Machine-learning estimates for real and hypothetical materials.

ML-r2SCAN+rVV10 gives ZrSe3 monolayer contacted by Tl(0001) a unrelaxed work of separation of 0.90 J/m².